ML estimates for real and hypothetical materials.

compound & symmetry & method & remark & estimated band gap [eV] \\
\hline
NaAg3Ti2O6 & C2/m & ML-HSE06 & - & 2.83 \\
CsAgCuVTe4 & Ama2 & ML-G0W0 with spin-orbit coupling & - & 1.24 \\
C7H10N2O6 & C2/c & ML-HSE06 & - & 5.02 \\
Li$_9$Fe$_3$H$_2$N$_6$ & P4$_2$/m & ML-GW (G0W0 from r2SCAN) & - & 1.27 \\
Cs4P2Se9 & C2/c & ML-HSE06 & - & 2.44 \\
NaMgF3 & Ia-3 & ML-HSE06 & - & 9.31 \\
Bi$_2$Mg$_2$Te$_5$ & P$\bar{3}$m1 & ML-HSE06 & - & 1.07 \\
BiGaO$_3$ & P2 & ML-DD-r2SCANH & - & 4.37 \\
MgAl$_6$SnAs$_8$ & P$\bar{4}$2$_1$m & ML-GW (G0W0 from r2SCAN) & - & 2.10 \\
Cu2InBS4 & I-42m & ML-HSE06 & - & 1.86 \\
Pu$_4$NaCs$_2$PO$_{16}$ & P-1 & ML-HSE06 & - & 2.44 \\
CsEuCuTe$_3$ & Cmcm & ML-HSE06 & - & 0.00 \\
Ba$_2$Al$_2$Te$_5$ & R$\bar{3}$m & an ML model of an optimally tuned hybrid with spin-orbit coupling & - & 1.73 \\
In$_2$GaWS$_3$ & P$\bar{3}$m1 & ML-HSE06+D3 & - & 0.00 \\
LiSmMo$_2$Se$_8$ & P1 & ML-HSE06 & 4f levels left out & 1.25 \\
Al(SO$_4$)F & P$\bar{1}$ & ML-HSE06 & - & 8.57 \\
Ba$_7$SbPdN$_3$ & C2/m & ML-HSE06 & - & 0.05 \\
LiAc2InS5 & Cmc21 & ML-HSE06 & - & 2.45 \\
BaSrZnS$_3$ & Pnma & ML-HSE06 & - & 3.15 \\
KBaSF & P4/nmm & ML-HSE06 & - & 3.96 \\
Li$_2$MgThS$_4$ & I$\bar{4}$2m & ML-DD-RSH-CAM with spin-orbit coupling & - & 3.62 \\
KPClF$_3$ & P2$_1$ & ML-HSE06 & - & 5.88 \\
AlGe$_4$As & P3m1 & ML-HSE06 & - & 0.84 \\
Sr$_3$GaP$_3$ & Cmce & ML-G0W0 with spin-orbit coupling & - & 1.70 \\